Neural-network predictions for possibly hypothetical materials:

Hf in Cu at 800 K | ML-r2SCAN meta-GGA | ΔG_seg (bulk → GB) -0.83 eV
film of Mo3P on AlGaN2(0001) | ML-r²SCAN with HSE06 band edges (remark: this method failed a lab check) | n-type SBH 1.53 eV
Al9In3Ag4P8Se8 in Pba2 | ML-HSE06 hybrid DFT | predicted energy gap 1.77 eV
Ba3ScRhO6 in R-3c | ML-r2SCAN meta-GGA (remark: without LO-TO splitting) | highest-frequency Γ mode without LO–TO splitting 569 1/cm
Sr7Zr(BO3)6 in R-3, N on O's site | ML-HSE06 hybrid DFT (remark: further charges may be stable) | (0/1-) thermodynamic transition level above the valence band edge 2.20 eV
P213 PdGa(111) contact on F-43m AlSb(110) | ML-r²SCAN+rVV10 with HSE06 band edges (remark: this method failed a lab check) | n-type SBH 1.07 eV
Ni2B(112) covered by K(110) | ML-r²SCAN+rVV10 (remark: this method failed a lab check) | work of separation (WoS) 1.40 J/m2
(0001)-oriented RbLuMo2O8 surface in P-3m1 | ML-r²SCAN+rVV10 | VBM depth below vacuum 6.85 eV
NdFeSbO6 in P-31c | ML-r²SCAN+U (remark: 4f levels left out) | predicted energy gap 0.29 eV
Ti4Ni5Ir18Pt in P4/mmm | ML-r2SCAN meta-GGA | shear modulus 171 GPa
bilayer FeAsSe3 | ML-r²SCAN+rVV10 (remark: this method failed a lab check) | interlayer separation energy 0.306 J/m2
HfSi2(101) covered by Rh(001) | ML-r²SCAN+rVV10 (remark: this method failed a lab check) | work of separation (WoS) 5.04 J/m2
F-43m TbNiSb(110) on Pbcn MgTe2O5(110), fit 2 | ML-r²SCAN+rVV10 with HSE06 band edges (remark: 4f levels left out) | valence band step from MgTe2O5 to TbNiSb 1.74 eV
Cr2GeAs4O13 in Cc | ML-r²SCAN+U | formation energy -1.63 eV/atom
TixZr1−xO2 (x = 0.8) on a 4H-SiC substrate | ML-r²SCAN with hybrid band edges (remark: a learned potential made the glass; this method failed a lab check) | ΔE_c (Ti0.8Zr0.2O2 relative to 4H-SiC) -0.36 eV
amorphous Sn60In29Al11 oxide | ML-r2SCAN meta-GGA (remark: a learned potential made the glass) | ε(0) 14.6
V2(SO4)3 (vanadium(III) sulfate) in C2/c | ML-HSE06 with spin-orbit coupling where it matters | average electron effective mass 8.9 m₀
pyrochlore Y2Pt2O7, Vac_O migration, ion charge: -2, path: the easiest | ML-r²SCAN on a learned potential's paths | migration energy 1.32 eV
CuMg7In8F40 in P-1 | ML-r2SCAN meta-GGA | bulk modulus K 75 GPa
Nd2CdTe4 in Pnma | ML-r2SCAN meta-GGA | ε(0) 15.1
(100)-oriented RbAl(NH2)4 surface in P4/n, from the bulk band edges | ML-r²SCAN+rVV10 | VBM depth below vacuum 4.19 eV
TlSc4Te7 in P-3m1 | ML-r2SCAN meta-GGA | shear modulus 11.6 GPa
(201)-oriented Ba2MgAg2 surface in P4/mbm | ML-r2SCAN meta-GGA | γ_surf 0.49 J/m2
LaScxIn1−xO3 (x = 0.75)/PbHfO3 interface, strained to LaAl0.75Ga0.25O3 (001) | an ML model of a dielectric-dependent hybrid with spin–orbit coupling (remark: this method failed a lab check) | valence band step from PbHfO3 to LaSc0.75In0.25O3 -0.81 eV